# Estimates from a network trained on simulations

compound & symmetry & case & method & ΔE_f [eV] \\
\hline
Co2CuO3 & P4mm & Va(O) (q = 0), at the O-rich extreme & ML-r2SCAN+rVV10 & 3.13 \\
Zn4SiGe3N8 & I-42d & Va(N) (q = 0), at the N-rich extreme & ML-r2SCAN & 3.22 \\
ScInS3 & P21/m & Va(S) (q = 0), at the S-rich extreme & ML-HSE06+D3 & 1.98 \\
Sc6Ir7Sn16 & Fm-3m & neutral Sn vacancy, Sn-rich & ML-r2SCAN & 0.31 \\
Sr8Sn3PTe2 & Pm & Va(Te) (q = 0), at the Te-rich extreme & ML-r2SCAN+rVV10 & 4.40 \\
Ca3IrZn & P21/c & Va(Zn) (q = 0), at the Zn-rich extreme & ML-r2SCAN & 0.94 \\
full-Heusler Ti2FeAl & Fm-3m & Va(Ti) (q = 0), at the Ti-rich extreme & ML-r2SCAN & 1.03 \\
niobium diboride & P6/mmm & Va(Nb) (q = 0), at the Nb-rich extreme & ML-r2SCAN & 1.17 \\